Throughout this document, values are a machine-learned model's estimates of what the named functional would produce, not calculations or measurements. Some random noise has been added.

The value we adopt for the ML-r2SCAN impurity-modified work of separation of a layer of Ru(0001) on a substrate of RuO2(110) (rutile structure) with 0.60 ML of P sandwiched between them (remark: not checked against measurements) is 2.1 J/m2.
The ML-r2SCAN+rVV10 work of adhesion (energy per area to part the interface into relaxed surfaces, leaving the impurity where the energy is lower) for the interface between Rh(001) and delafossite-type PtCoO2(01-12) containing S at 2.3 atoms per nm² (remark: this method has passed no lab check, and failed one on pairs that react) is 2.09 J/m2.
ML-r2SCAN | W(110)/Si-ended CoSi(111) (FeSi structure) with B at 0.57 monolayer coverage between film and substrate (remark: not checked against measurements) | relaxed separation energy per unit area | 4.01 J/m²
For a system consisting of the Co(0001)/MgGa2O4(001) (spinel structure) junction incorporating 9.4e14 H atoms per square centimetre (remark: this method failed a lab check: a work of adhesion's change between two substrates), the ML-r2SCAN+rVV10 work of adhesion (energy per area to part the interface into relaxed surfaces, leaving the impurity where the energy is lower) is 0.7 J/m².
Estimated relaxed work of separation (cost per unit area of detaching the film, with the impurity on the more favourable face) for Ag(111) in contact with TaN(10-11) (ε-TaN structure) across an interface containing a sheet density of 6.0e14 H atoms per cm² (remark: not checked against measurements) (ML-r2SCAN): 0.6 J/m².
The predicted relaxed separation work for the interface between Au(111) and V-ended SrVO3(001) (cubic perovskite structure) containing 8.0 Mn atoms per square nanometre (remark: not checked against measurements), using ML-r2SCAN, is 2.0 J/m2.
